Surrogate-model predictions

Formula	Method	Ideal work of separation [J/m²]
film of TiSi2(010) (Cmcm) on InBi(001)	ML-predicted r²SCAN+rVV10	1.22